formula & theory & remark & work of separation [J/m^2] \\
\hline
SnBr$_2$ homobilayer & ML-r²SCAN+rVV10 & this method failed a lab check & 0.21 \\
NbOsTe$_4$ homobilayer & ML-r²SCAN+rVV10 & this method failed a lab check & 0.37 \\
CdAlCl$_4$ homobilayer & ML-r²SCAN+rVV10 & this method failed a lab check & 0.17 \\
SnTe$_2$ homobilayer & ML-r²SCAN+rVV10 & this method failed a lab check & 0.32 \\
bilayer W2FeI10 & ML-r²SCAN+rVV10 & this method failed a lab check & 0.25 \\
bilayer Bi2Se3 & ML-r²SCAN+rVV10 & this method failed a lab check & 0.29 \\
Sb$_2$Se$_2$S homobilayer & ML-r²SCAN+rVV10 & this method failed a lab check & 0.30 \\
CuTeBr homobilayer & ML-r²SCAN+rVV10 & this method failed a lab check & 0.32 \\
bilayer BiSe3 & ML-r²SCAN+rVV10 & this method failed a lab check & 0.34 \\
VI$_2$ homobilayer & ML-r²SCAN+rVV10 & this method failed a lab check & 0.21 \\
CrI$_3$ homobilayer & ML-r²SCAN+rVV10 & this method failed a lab check & 0.21 \\
LuOI homobilayer & ML-r²SCAN+rVV10 & this method failed a lab check & 0.26 \\
TcO$_3$F homobilayer & ML-r²SCAN+rVV10 & this method failed a lab check & 0.28 \\
AcBr$_3$ homobilayer & ML-r²SCAN+rVV10 & this method failed a lab check & 0.26 \\
MoAg$_2$Se$_4$ homobilayer & ML-r²SCAN+rVV10 & this method failed a lab check & 0.29 \\